According to ML-HSE06 + spin-orbit coupling, the In0.5Ga0.5As0.9375P0.0625/In0.6875Ga0.3125As0.1875P0.8125 interface on a (001) InP substrate (remark: this method failed a lab check) has a VBO (In0.5Ga0.5As0.9375P0.0625 − In0.6875Ga0.3125As0.1875P0.8125) of 0.24 eV.
At the ML-HSE06 + spin-orbit coupling level, the InxAl1−xN (x = 0.125)/InxGa1−xN (x = 0.25) interface on a (0001) ZnO substrate (remark: this method failed a lab check) shows a VBO (In0.125Al0.875N − In0.25Ga0.75N) of -0.62 eV.
According to ML-HSE06 + spin-orbit coupling, the In0.6875Al0.25Ga0.0625As/InxAl1−xAs (x = 0.1875) interface on a (001) GaAs substrate (remark: this method failed a lab check) has a VBO (In0.6875Al0.25Ga0.0625As − In0.1875Al0.8125As) of 0.47 eV.
At the ML-HSE06 + spin-orbit coupling level, the GaAs/InxAl1−xP (x = 0.625) interface on a (001) In0.25Al0.75P substrate (remark: this method failed a lab check) shows a VBO (GaAs − In0.625Al0.375P) of 0.63 eV.
According to ML-HSE06 + spin-orbit coupling, In0.5Ga0.5Sb/GaAs0.25Sb0.75 on AlAs0.1875Sb0.8125(001) (remark: this method failed a lab check) has a VBO (In0.5Ga0.5Sb − GaAs0.25Sb0.75) of 0.26 eV.
At the ML-HSE06 + spin-orbit coupling level, the Al0.4375Ga0.5625As0.5P0.5/AlP interface on a (001) GaAs substrate (remark: this method failed a lab check) shows a VBO (Al0.4375Ga0.5625As0.5P0.5 − AlP) of 0.51 eV.
At the ML-HSE06 + spin-orbit coupling level, In0.625Ga0.375As/AlAs0.25Sb0.75 on GaSb(001) (remark: this method failed a lab check) shows a VBO (In0.625Ga0.375As − AlAs0.25Sb0.75) of 0.04 eV.
At the ML-HSE06 + spin-orbit coupling level, the Zn0.625Cd0.375Se0.4375Te0.5625/In0.125Al0.8125Ga0.0625Sb interface on a (001) CdTe substrate (remark: this method failed a lab check) shows a VBO (Zn0.625Cd0.375Se0.4375Te0.5625 − In0.125Al0.8125Ga0.0625Sb) of -0.49 eV.
At the ML-HSE06 + spin-orbit coupling level, Ge/Si0.28125Ge0.71875 on Si(001) (remark: this method failed a lab check) shows a VBO (Ge − Si0.28125Ge0.71875) of 0.31 eV.
According to ML-HSE06 + spin-orbit coupling, the In0.125Al0.875As0.5Sb0.5/In0.4375Al0.4375Ga0.125As0.3125P0.6875 interface on a (110) InP substrate (remark: this method failed a lab check) has a VBO (In0.125Al0.875As0.5Sb0.5 − In0.4375Al0.4375Ga0.125As0.3125P0.6875) of 0.49 eV.
According to ML-HSE06 + spin-orbit coupling, the Si1−xGex (x = 0.9375)/AlAs1−xPx (x = 0.4375) interface on a (110) GaAs substrate (remark: this method failed a lab check) has a VBO (Si0.0625Ge0.9375 − AlAs0.5625P0.4375) of 1.38 eV.
At the ML-HSE06 + spin-orbit coupling level, the CdxMg1−xS (x = 0.875)/MgS interface on a (001) In0.25Al0.75As substrate (remark: this method failed a lab check) shows a VBO (Cd0.875Mg0.125S − MgS) of 0.76 eV.
At the ML-HSE06 + spin-orbit coupling level, the ZnxCd1−xSe (x = 0.1875)/Al0.5Ga0.5As0.375Sb0.625 interface on a (001) InP substrate (remark: this method failed a lab check) shows a VBO (Zn0.1875Cd0.8125Se − Al0.5Ga0.5As0.375Sb0.625) of -1.16 eV.
At the ML-HSE06 + spin-orbit coupling level, Al0.875Ga0.125As0.3125Sb0.6875/InP on AlP(001) (remark: this method failed a lab check) shows a VBO (Al0.875Ga0.125As0.3125Sb0.6875 − InP) of 0.85 eV.
According to ML-HSE06 + spin-orbit coupling, Ge/Si0.96875Ge0.03125 on Al0.4375Ga0.5625As(001) (remark: this method failed a lab check) has a VBO (Ge − Si0.96875Ge0.03125) of 0.59 eV.
According to ML-HSE06 + spin-orbit coupling, the In0.125Al0.875As0.0625Sb0.9375/GaAs1−xSbx (x = 0.75) interface on a (001) In0.5Ga0.5Sb substrate (remark: this method failed a lab check) has a VBO (In0.125Al0.875As0.0625Sb0.9375 − GaAs0.25Sb0.75) of -0.46 eV.